Estimates for ideal, clean interfaces

{"compound": "LiGa(100)/LuPd(100)", "method": "ML-estimated r²SCAN+rVV10", "W_sep [J/m²]": 2.17}
{"compound": "Ir(111)/YCu₅(101̄0)", "method": "ML-estimated r²SCAN+rVV10", "W_sep [J/m²]": 4.25}